A fitted model's guesses for real and hypothetical materials (not calculations):

With ML-r2SCAN with HSE06 band edges, we obtain for a H_i center in scheelite-type KIO4 (remark: further charges may be stable) a transition level above valence band (0/-1) of 2.91 eV.
Calculations on CaZr20W6N27 (#225) with ML-DFT-PBEsol yield a shear modulus of 153 GPa.
With ML-r2SCAN+U, we obtain for Ca2V2O7 (#14) (remark: without LO-TO splitting) a top optical phonon of 995 cm⁻¹.
Calculations on ScCo4Sn6 (#42) with ML-DFT-r2SCAN yield an energy of formation of -0.06 eV per atom.
Calculations on the Rb3P2Se11(101) surface (#15) (from the bulk band edges) with ML-r2SCAN+rVV10 yield an ionization potential of 5.08 eV.
Calculations on MgMnSnO4 (#74) with ML-r2SCAN+U yield a shear modulus of 60 GPa.
With ML-DFT-r2SCAN, we obtain for LiScCr2O8 (#119) a static permittivity of 16.2.
With ML-r2SCAN+rVV10, we obtain for NdSb(100) covered by K3AuO(110) (remark: this method failed a lab check) a work of separation of 0.48 J/m².